Surrogate-model predictions

ML-HSE06 predicts that the O_As-Sr_Ga pair in ZB GaAs (remark: shallow levels aren't counted) has a position of the 0/-2 level above the VBM of 1.26 eV.